Surrogate-model predictions

estimated HSE06 predicts that vanadium in an interstitial position next to K in an interstitial position in monoclinic HfO2 (#14) (remark: shallow levels aren't counted) has a (4+/3+) thermodynamic transition level above the valence band edge of 2.34 eV.
ML-estimated HSE06 gives the nearest-neighbour pair of the Na_i defect and one B atom in place of a host C atom in C (Fd-3m) an equilibrium binding energy at the valence band's top of 1.25 eV.
estimated HSE06 predicts that a Ge_Zr substitution paired with a S atom occupying an O site in monoclinic ZrO2 has a binding energy (Fermi level at mid-gap) of 1.42 eV.
surrogate r2SCAN predicts that the +1 state of vacancy-assisted Mn on Y sites (with V_Y) in YOF (R-3m) (rhombohedral) has a long-range migration barrier of 3.48 eV.
ML-predicted HSE06 predicts that a nearest-neighbor pair of a Sc_Ge substitution and an Al atom occupying a Ge site in tetragonal GeO2 (remark: shallow levels aren't counted) has a transition level below conduction band (0/-1) of 3.02 eV.
surrogate HSE06 predicts that a complex of the Li_i defect and Ca substituting for Zn at nearest-neighbour separation in B4 ZnO has a binding energy (positive if they attract) (Ca_Zn(0) + Li_i(+1) → Ca_Zn–Li_i(+1)) of 0.06 eV.
estimated HSE06 predicts that a nearest-neighbor pair of an extra, interstitial chromium atom and arsenic in place of one gallium atom in zinc-blende GaAs (remark: shallow levels aren't counted) has a thermodynamic +1/0 level above the valence band of 0.92 eV.
ML-predicted HSE06 gives Ag at a site normally held by Si directly beside P at a site normally held by Si in silicon (remark: shallow levels aren't counted) a ε(+1/0) referenced to the valence band edge of 0.31 eV.
ML-estimated HSE06 predicts that Cl(Ge) diffusing via V(Ge) in charge state -1 in Ge (diamond-cubic) has a long-range migration barrier of 1.57 eV.
estimated HSE06 gives the 1NN complex of a single Y atom replacing Ga with As occupying one N site in wurtzite GaN (P63mc) an association energy for As_N(0) + Y_Ga(0) → As_N–Y_Ga(0) of -0.37 eV.
surrogate HSE06 gives the Hf_In-V_In pair in bixbyite In2O3 a fixed-charge binding energy for Hf_In(+1) + v_In(0) → Hf_In–v_In(+1) of 0.49 eV.
ML-estimated HSE06 predicts that the Ta_Al-Cu_i pair in theta-Al2O3 has a binding energy (positive if they attract) (Ta_Al(0) + Cu_i(+1) → Ta_Al–Cu_i(+1)) of 0.84 eV.
ML-HSE06 gives a single O atom replacing N paired with a single Be atom replacing Si at nearest-neighbour distance in β-Si3N4 (remark: shallow levels aren't counted) a location of ε(0/-1) above the valence band edge of 0.53 eV.
surrogate HSE06 gives substitutional Ag on the Mo sublattice next to Mg at a Mo site in bulk 2H-MoS2 a complex binding energy for total charge 0 of 1.15 eV.
ML-predicted HSE06 gives a nearest-neighbor pair of P at an O site and Br substituting for O in InGaZnO4 (P2/m) (an ordered alloy) a binding energy of the neutral pair of 1.56 eV.
ML-predicted HSE06 gives interstitial Co, q = -1 in Si2N2O (orthorhombic) a migration enthalpy of 0.47 eV.